Machine-learning estimates, not calculations

We ran surrogate r²SCAN+rVV10 on cubic LuRh₂ (110) on an orthorhombic Zr₂Se (100) substrate and found that its ideal work of separation is 2.89 J m-2.